Pd3SSn in Pmc21 / ML-r²SCAN / wavelength of the reflectance dip: 473 nm
GaPdSe2 in R3m / ML-r2SCAN+rVV10 / wavelength of the reflectance dip: 573 nm
Sr2AuGeZn2 in Fmmm / ML-r²SCAN / wavelength of the reflectance dip: 433 nm
B2 AlY / ML-r²SCAN / wavelength of the reflectance dip: 455 nm
CPtTi3 in Imma / ML-r²SCAN / wavelength of the reflectance dip: 521 nm
Ca3La10In3 in P4/mmm / ML-r²SCAN / wavelength of the reflectance dip: 536 nm
FeMg2Pt in P63/mmc / ML-r²SCAN / wavelength of the reflectance dip: 555 nm
Ga3GeTi2 in Cmmm / ML-r²SCAN / wavelength of the reflectance dip: 488 nm
Mo6O17Tl in P-3m1 / ML-r2SCAN+U / wavelength of the reflectance dip: 664 nm
LaMgNi6 in P4/mmm / ML-r²SCAN / wavelength of the reflectance dip: 463 nm
Ca2Au3 in Immm / ML-r²SCAN / wavelength of the reflectance dip: 481 nm
Sc8CS4Se3 in R-3m / ML-r²SCAN / wavelength of the reflectance dip: 476 nm